# Machine-learning estimates for materials that may not exist (not simulated directly)

* pyrochlore Ru2Lu2O7, at 300 K: ML-r²SCAN+U median free path (heat carriers) 55 nm
* Li5CrBr2Cl6 in Cmmm: ML-r²SCAN+U distance to the next conduction band of its spin 0.04 eV